Surrogate-model predictions for known or invented materials.

| Formula | Theory | Result |
|---|---|---|
| P-4m2 Si3Ge(110) [diamond structure (100)] on I4/mmm K2MgH4(001) | ML-r2SCAN+rVV10 with HSE06 band edges | VBO (Si<sub>3</sub>Ge − K<sub>2</sub>MgH<sub>4</sub>) 2.20 eV |
| P-3m1 SrZn2P2(0001) on Fd-3m C(111), fit 2 | ML-r2SCAN+rVV10 with HSE06 band edges | VBO (SrZn<sub>2</sub>P<sub>2</sub> − C) 0.54 eV |